Estimates for ideal, clean interfaces

LaRh(001) on Ti₃InN(100) was studied in ML-estimated r2SCAN+rVV10, where its ideal work of separation (W_sep) equals 2.61 J/m².
HfN(100) on HoTl(111) was studied in ML-estimated r2SCAN+rVV10, where its ideal work of separation (W_sep) equals 1.8 J/m².
P4/nmm ThOTe(001) on P21/c Pb2O3(10-1) was studied in ML-estimated r2SCAN+rVV10, where its ideal work of separation (W_sep) equals 0.33 J/m².
Within ML-estimated r2SCAN+rVV10, I-42d CuPN2(101) on P42/mnm FeGa3(001) is found to have an ideal work of separation (W_sep) of 2.46 J/m².
MoP(0001) on CuAl(112̄) was studied in ML-estimated r2SCAN+rVV10, where its ideal work of separation (W_sep) equals 4.07 J/m².
IrSi(010) on YGa₂(101̄1) was studied in ML-estimated r2SCAN+rVV10, where its ideal work of separation (W_sep) equals 2.83 J/m².
Within ML-estimated r2SCAN+rVV10, LaCuO₃(011̄2) on Pd₄Se(100) is found to have an ideal work of separation (W_sep) of 2.52 J/m².
Within ML-estimated r2SCAN+rVV10, LaCu₂(101̄1) on ScGe(010) is found to have an ideal work of separation (W_sep) of 1.88 J/m².